According to ML-r2SCAN, Sn4PtBa in Cmcm has an unscreened free-carrier plasma energy ħω_p of 4.46 eV.
At the ML-r2SCAN+rVV10 level, Cr4AsO in Cm shows a maximum spin moment within an atomic sphere of 3.02 μ_B.
At the ML-r2SCAN level, TaCa7C8 in P31m shows a modulus of elasticity in tension of 68 GPa.
At the ML-r2SCAN+U level, Sc2InCo3O9 in R-3c shows an effective mass of electrons in the (001) plane of 1.73 mₑ.
According to ML-r2SCAN, Mn3BeB16 in P2/m has an absolute spin polarisation at the Fermi level of 2.2 %.
At the ML-r2SCAN level, Nd2SbSe2 in I4/mmm shows a minimum unscreened plasma frequency of 0.63 eV.
At the ML-r2SCAN+rVV10 level, As2Si3O9 in P63/m shows a c-axis electron effective mass of 1.30 mₑ.
According to ML-r2SCAN, Rh6Fe5Al in Immm has a net magnetization of 1.861 μ_B/atom.
According to ML-HSE06, SiAgP2H4N2 in P-1 has a reflectivity below the band gap of 0.122.
At the ML-r2SCAN level, RuBeS4 in P21/c shows a largest atomic magnetic moment of 0.50 μ_B.
According to ML-r2SCAN, HfCaSrSiO6 in R-3 has an electron density-of-states effective mass of 2.08 mₑ.
At the ML-r2SCAN+rVV10 and r2SCAN level, LaBaAsS in R3m shows a hole-polaron mass m_pol of 1.15 mₑ.
According to ML-r2SCAN, TaNi4Zn in F-43m has a stiffness coefficient c44 of 115.6 GPa.
At the ML-r2SCAN level, In3AuCu2La3 in P-62m shows an electrical resistivity times electron mean free path (ρ·λ) for transport along the best axis of 17.6 ×10⁻¹⁶ Ω m².
According to ML-r2SCAN+rVV10, AuRbBr4 in P21/c has a predicted minimum vertical gap between the valence and conduction bands of 1.41 eV.
According to ML-r2SCAN, Y2RuGa3 in R3 has a cohesive energy with SOC of 4.39 eV/atom.
According to ML-r2SCAN, InNi3Fe2 in C2/m has a saturation magnetization of 1.127 T.
At the ML-r2SCAN+U shifted to the HSE06 gap level, AlHfSiO5 in Pnnm shows an E_onset (direct absorption, α = 10/μm) of 3.12 eV.
At the ML-r2SCAN+SOC level, MgSi4B4 in Cm shows a VB spin-splitting coefficient α of 0.0469 eV Å.
According to ML-r2SCAN+rVV10, VF5 in Immm has a hole effective mass along the c axis of 10.0 mₑ.
At the ML-r2SCAN level, ordered Mg0.5Hg0.5Sb2 in F222 shows an electronic band gap at the r2SCAN level without SOC of 0.48 eV.
At the ML-r2SCAN+U+rVV10 and HSE06 level, InI3 in R-3 shows a band center of the strongest IR absorption of 125 cm⁻¹.
At the ML-r2SCAN level, YZrNi4 in F-43m shows an Im ε_inter at ħω = 3 eV of 14.8.
According to ML-r2SCAN+rVV10 and r2SCAN, CuYSrTe3 in Pnma has a total integrated IR intensity of 1184 km/mol.